Learned estimates of DFT results for materials that may not exist.

Formula; Space group; Theory; Predicted band gap [eV]
Li₂Ga₂TiGeO₈; P2₁2₁2₁, #19; ML-DD-r2SCANH with spin-orbit coupling; 6.31
Cu₂HgSiS₂Se₂; Fmm2, #42; ML-DFT-HSE06; 1.30
CoZrO3; C2/c; ML-DFT-HSE06; 3.92
ZnGa₂GeAs₄; I4̄2m, #121; ML-G0W0 with spin-orbit coupling; 1.14